Estimates from a network trained on simulations for known or invented materials (not first-principles results)

ML-r2SCAN run on VO(AsO4) (P4/n) finished: static dielectric constant ε_0 = 13
ML-r2SCAN run on LaMg3Cu (P2_1/m, no. 11) finished: electron-phonon resistivity at 300 K = 53 μΩ·cm
ML-r2SCAN run on a-SiO2 with a Mg3C overlayer (remark: a learned potential made the glass) finished: work per unit area to separate the interface without relaxation = 1.3 J m⁻²
ML-r2SCAN+rVV10 run on amorphous Ti69Al12Ta12Nb7 oxide (remark: a learned potential made the glass) finished: formation energy E_f = -3.2 eV per atom
ML-r2SCAN+rVV10 run on Ti4VN5 (I4/m, no. 87) finished: bulk modulus = 294 GPa
ML-r2SCAN+rVV10 with HSE06 band edges run on HgBeS2 (P-4m2, no. 115), H at an interstitial site (H(i)), at the defect's most favorable μ limit (remark: further charges may be stable) finished: defect formation energy with E_F halfway between the VBM and CBM = 1.2 eV
ML-HSE06 run on amorphous Al76Si24 oxynitride with 37% N (remark: a learned potential made the glass) finished: estimated electronic gap counting tail states = 4.1 eV
ML-r2SCAN+rVV10 run on Sr4GeSnS8 (Pmc2_1, no. 26) finished: estimated band gap = 2.3 eV
ML-r2SCAN+rVV10 run on ZrTe2(0001)/triclinic HfZrO4(001) [baddeleyite (001)] stack (remark: this method failed a lab check) finished: work of interfacial separation = 0.4 J m⁻²
ML-r2SCAN run on a-ZrO2 with a crystalline HfSc overlayer (remark: a learned potential made the glass; this method failed a lab check) finished: effective work function = 3.5 eV
ML-r2SCAN+rVV10 with HSE06 band edges run on NaCl(110)/InGaAs2(001) [zincblende (100)] heterojunction finished: valence band offset ΔE_v (positive if lower in the substrate) = -3.9 eV
ML-r2SCAN run on TaMoIrPt (Pmmm, no. 47) finished: average linear thermal expansion coefficient at 300 K = 7 ×10⁻⁶ K⁻¹